These calculated values have been blurred a little, so none is exact

Within approximate HSE06, Au on Si's site next to S on Si's site in c-Si is found to have a transition level above valence band (+1/0) of 0.9 eV. Within approximate HSE06, the nearest-neighbour configuration of a single As atom replacing Si and the Cl_C substitutional defect in 4H-SiC in P63mc is found to have a ε(+1/0) above the valence band maximum of 2 eV.